# Properties predicted by machine learning for real and hypothetical materials (not calculations)

SrMgO2 in P3121; ML-r2SCAN meta-GGA; zero-point energy: 58.9 meV/atom
Ca5(VO4)3Br in P63/m; ML-r2SCAN meta-GGA; zero-point energy: 65.7 meV/atom
LiNa3Ru2O6 in C2/m; ML-r2SCAN meta-GGA; zero-point energy: 62.9 meV/atom
BiTl3S6 in P21/m; ML-r2SCAN+rVV10; zero-point energy: 27.7 meV/atom
Y4Be4Si3GeH4O20 in P1; ML-r2SCAN meta-GGA; zero-point energy: 114 meV/atom
Tl2PuF6 in P42/mnm; ML-r2SCAN meta-GGA; zero-point energy: 33.0 meV/atom
Al6CrO8 in Fm-3m; ML-r2SCAN+U; zero-point energy: 83 meV/atom
Fe2H2N8O3Pb in C2/c; ML-r2SCAN+rVV10; zero-point energy: 120 meV/atom
ScMnGe in P-62m; ML-r2SCAN meta-GGA; zero-point energy: 33.5 meV/atom
Ba3ZnSbRh4O15 in R3m; ML-r2SCAN meta-GGA; zero-point energy: 63.3 meV/atom
GaSi3Ni4Ge24 in Pm; ML-r2SCAN meta-GGA; zero-point energy: 34.3 meV/atom
ScNi2Al9 in P6/mmm; ML-r2SCAN meta-GGA; zero-point energy: 44.3 meV/atom
Gd3NbSeO10 in P-1; ML-r2SCAN meta-GGA; zero-point energy: 66.0 meV/atom
Ca2Be4VGe2BiO14 in P-1; ML-r2SCAN meta-GGA; zero-point energy: 84 meV/atom
RbF in Fm-3m; ML-r2SCAN meta-GGA; zero-point energy: 24.1 meV/atom
MgTiO3 (magnesium titanium trioxide) in P-1; ML-r2SCAN meta-GGA; zero-point energy: 76 meV/atom